Estimates for ideal, clean interfaces

crystal & functional & remark & work of separation [J/m^2] \\
\hline
P6_3/mmc manganese arsenide (10-10)/I4/mcm dimolybdenum boride (101) & ML-r2SCAN+rVV10 & - & 2.9 \\
strontium(111)/anti-anatase-structured dimolybdenum nitride (100) interface & ML-r2SCAN+rVV10 & this method has passed no lab check, and failed one on pairs that react & 1.76 \\